Properties predicted by machine learning for known or invented materials

ML-r2SCAN+rVV10 with HSE06 band edges run on AuI(001) covered by SrCN2(01-12), lattice match 2 finished: valence band offset (SrCN2 relative to AuI) = -0.02 eV
ML-r2SCAN+rVV10 with HSE06 band edges run on hexagonal BN(0001) covered by RbIO3(11-20) finished: valence band offset (RbIO3 relative to BN) = -0.13 eV
ML-r2SCAN+rVV10 with HSE06 band edges run on Pnma ScAlO3(001) on Pnma LaFeO3(100) finished: valence band offset (ScAlO3 relative to LaFeO3) = -0.65 eV
ML-r2SCAN+rVV10 with HSE06 band edges run on InGaO3(0001) covered by InSe(0001) [P63/mmc] finished: valence band offset (InSe relative to InGaO3) = 2.23 eV
ML-r2SCAN+rVV10 with HSE06 band edges run on R3c LiTaO3(11-20) on P42/mnm TiO2(100), fit 2 finished: valence band offset (LiTaO3 relative to TiO2) = -0.95 eV
ML-r2SCAN+rVV10 with HSE06 band edges run on Fd-3m Si(100) on P21/c BaO2H2(001) finished: valence band offset (Si relative to BaO2H2) = 3.29 eV
ML-r2SCAN+rVV10 with HSE06 band edges run on Fd-3m Si(110) on P4/mmm K2PdCl4(201) finished: valence band offset (Si relative to K2PdCl4) = 1.97 eV
ML-r2SCAN+rVV10 with HSE06 band edges run on P63/mmc MoS2(0001) on Pmc21 AlInN2(010) [wurtzite (10-10)] finished: valence band offset (MoS2 relative to AlInN2) = 0.21 eV